Estimates, from a fitted model

ML-estimated effective mass of electrons [m₀]:
InAlSe3: 0.215
Hf0.95Ti0.05N1.33: 0.52
LiAgTe: 0.137
P63mc TeSbCl: 0.243
Pb0.5Sn0.5Se: 0.077
Cd1.45Gd1.1Sn0.4455Mo0.0045O4: 0.344
Si0.15Ge0.85: 0.113
cubic Pb0.83Sn0.17S (Fm-3m): 0.097
Al3GaSb4: 0.148
GeC: 0.376
tetragonal BeAs2 (I4122): 0.456
Tl3SbSe3: 0.325
Fe0.92Co0.08Se: 4.73
Cd1.45In1.012Fe0.088Pb0.45O4: 0.210
Cd7Cr2Se7S3: 0.474
In7AgHgS12: 0.180